Learned estimates of DFT results (not first-principles results).

barium strontium zinc selenide (BaSr2ZnSe4) (Cmcm) by ML-r²SCAN+rVV10 => mean atomic volume 29.7 Å^3/atom
ZnSiAs2(101)/Cu3TaS4(110) stack by ML-r²SCAN+rVV10 with HSE06 band edges => band offset CBM(ZnSiAs2) − CBM(Cu3TaS4) -0.35 eV